Values estimated by a neural network for materials that may not exist.

We ran ML-r²SCAN+rVV10 and r²SCAN on MgGaAlTe$_{2}$Se$_{2}$ [P1, No. 1] and found that its largest longitudinal piezoelectric stress constant is 0.18 C/m². We ran ML-r²SCAN+rVV10 and r²SCAN on Cs6ZnTe4 [Cmc21] and found that its largest longitudinal piezoelectric stress constant is 0.28 C/m². When La$_{2}$AlO$_{3}$N [I4mm, No. 107] is calculated with ML-r2SCAN, the largest longitudinal piezoelectric stress constant is 1.92 C/m². We ran ML-r2SCAN on TaNbCr2In2O14 [P212121] and found that its largest longitudinal piezoelectric stress constant is 0.13 C/m². We ran ML-r2SCAN on BaThIn$_{8}$As$_{9}$N [P3, No. 143] and found that its largest longitudinal piezoelectric stress constant is 0.28 C/m². We ran ML-r²SCAN+U and HSE06 on CsSbV$_{2}$O$_{6}$ [P1, No. 1] and found that its largest longitudinal piezoelectric stress constant is 0.36 C/m². We ran ML-r²SCAN+U and HSE06 on BaY$_{2}$CoO$_{5}$ [Imm2, No. 44] and found that its largest longitudinal piezoelectric stress constant is 0.72 C/m². We ran ML-r2SCAN on SrAl(BO$_{3}$)F$_{2}$ [P$\bar{6}$2c, No. 190] and found that its largest longitudinal piezoelectric stress constant is 0.21 C/m². When AgLi2AsO4 [Pmn21] is calculated with ML-r2SCAN, the largest longitudinal piezoelectric stress constant is 0.56 C/m². We ran ML-r2SCAN on ZnGaOP [Pca2$_{1}$, No. 29] and found that its largest longitudinal piezoelectric stress constant is 0.57 C/m². When Ba$_{3}$SrMg$_{4}$F$_{16}$ [Cm, No. 8] is calculated with ML-r2SCAN, the largest longitudinal piezoelectric stress constant is 0.89 C/m². When MoOF4 [I4] is calculated with ML-r²SCAN+rVV10 and r²SCAN, the largest longitudinal piezoelectric stress constant is 0.86 C/m². When KCaAs [P$\bar{6}$m2, No. 187] is calculated with ML-r²SCAN+rVV10 and r²SCAN, the largest longitudinal piezoelectric stress constant is 0.15 C/m². We ran ML-r²SCAN+rVV10 and r²SCAN on Ca$_{2}$HgAs$_{2}$ [Cmc2$_{1}$, No. 36] and found that its largest longitudinal piezoelectric stress constant is 0.95 C/m². When Ge$_{3}$H$_{3}$NaMnO$_{6}$ [P2$_{1}$3, No. 198] is calculated with ML-r²SCAN+U+rVV10 and HSE06, the largest longitudinal piezoelectric stress constant is 0.12 C/m². When Na$_{3}$BiO$_{3}$ [I$\bar{4}$3m, No. 217] is calculated with ML-r2SCAN, the largest longitudinal piezoelectric stress constant is 0.01 C/m². We ran ML-r2SCAN on NaIrCdH6 [F-43m] and found that its largest longitudinal piezoelectric stress constant is 0.20 C/m². When Au$_{3}$VS$_{4}$ [P$\bar{4}$3m, No. 215] is calculated with ML-r²SCAN+U+rVV10 and HSE06, the largest longitudinal piezoelectric stress constant is 0.20 C/m². When MgIn$_{2}$SnO$_{6}$ [R3, No. 146] is calculated with ML-r2SCAN, the largest longitudinal piezoelectric stress constant is 0.68 C/m². When SrSc$_{2}$F$_{8}$ [C2, No. 5] is calculated with ML-r2SCAN, the largest longitudinal piezoelectric stress constant is 0.64 C/m². When RaPbGe$_{3}$O$_{9}$ [P$\bar{6}$c2, No. 188] is calculated with ML-r2SCAN, the largest longitudinal piezoelectric stress constant is 0.07 C/m². When BaSiTeO$_{6}$ [P$\bar{6}$c2, No. 188] is calculated with ML-r2SCAN, the largest longitudinal piezoelectric stress constant is 0.15 C/m². When trigonal Ti3NiZnSrO9 [P3] is calculated with ML-r²SCAN+U and HSE06, the largest longitudinal piezoelectric stress constant is 0.33 C/m². When Ho$_{3}$GaO$_{6}$ [Cmc2$_{1}$, No. 36] is calculated with ML-r2SCAN, the largest longitudinal piezoelectric stress constant is 0.30 C/m². When MnZrSnO$_{6}$ [P4$_{2}$nm, No. 102] is calculated with ML-r²SCAN+U and HSE06, the largest longitudinal piezoelectric stress constant is 0.18 C/m². We ran ML-r2SCAN on Mg$_{2}$Ge$_{2}$AsP$_{3}$ [C2, No. 5] and found that its largest longitudinal piezoelectric stress constant is 0.14 C/m². We ran ML-r²SCAN+rVV10 and r²SCAN on ZrSnTe$_{4}$ [Cmc2$_{1}$, No. 36] and found that its largest longitudinal piezoelectric stress constant is 0.36 C/m². When Ca$_{9}$Mg$_{4}$Hg$_{3}$O$_{16}$ [I$\bar{4}$, No. 82] is calculated with ML-r2SCAN, the largest longitudinal piezoelectric stress constant is 0.56 C/m². When Ba$_{5}$Ti$_{2}$Co$_{3}$CuO$_{16}$ [P$\bar{4}$2$_{1}$m, No. 113] is calculated with ML-r²SCAN and HSE06, the largest longitudinal piezoelectric stress constant is 0.54 C/m². When Rb$_{3}$Fe$_{5}$Pt$_{2}$Br$_{21}$ [P2$_{1}$, No. 4] is calculated with ML-r²SCAN+U+rVV10 and HSE06, the largest longitudinal piezoelectric stress constant is 0.10 C/m². When KBa4(LuO3)3 [Ama2] is calculated with ML-r2SCAN, the largest longitudinal piezoelectric stress constant is 0.34 C/m². We ran ML-r²SCAN and HSE06 on Y$_{3}$GaO$_{6}$ [Cmc2$_{1}$, No. 36] and found that its largest longitudinal piezoelectric stress constant is 0.27 C/m².